Source of all values: a machine-learned model estimating the named method's output, not calculations or measurements. Some random noise has been added.

What does ML-predicted r2SCAN meta-GGA give for the relaxed separation work (lower of the values for leaving the impurity on the film or on the substrate) of In(101) on Ta-ended ε-Fe2N-type Ta2N(0001) with oxygen at a coverage of 1/4 ML where the two meet (remark: not checked against measurements)? 1.86 J/m2.
Within ML-predicted r2SCAN+rVV10, the interfacial work of separation for an overlayer of Y(0001) on Ta-ended CuAl2-type Ta2B(001) with 0.92 ML of hydrogen at the buried interface (remark: this method has passed no lab check, and failed one on pairs that react) comes to about 2.8 J/m2.
If ML-predicted r2SCAN+rVV10 is used for Tl(0001) on scheelite-type LiYF4(112) with 5.0 atoms of boron per square nanometre where the two meet (remark: this method failed a lab check: a work of adhesion's change between two substrates), the resulting work of separation is 0.46 J/m2.
The short answer is that the ML-predicted r2SCAN meta-GGA relaxed work of separation (impurity left on the energetically preferred surface) for NiAl(110)/molybdenum disilicide-type WSi2(001) with an amount of sulfur equivalent to 3/4 ML between film and substrate (remark: not checked against measurements) is 1.64 J/m2.
With exchange and correlation described by ML-predicted r2SCAN meta-GGA, the impurity-modified work of separation for Os(0001) deposited over 4.3 atoms/nm² of sulfur on delafossite-type PtCoO2(01-12) (remark: not checked against measurements) is 0.3 J/m2.
ML-predicted r2SCAN+rVV10 predicts the interfacial work of separation (both surfaces relaxed, impurity retained by the one that binds it more strongly) for a film of Pt(001) on delafossite-type PtCoO2(01-12) with 2.9 atoms of chlorine per square nanometre at the interface (remark: this method has passed no lab check, and failed one on pairs that react) to be 0.9 J/m2.
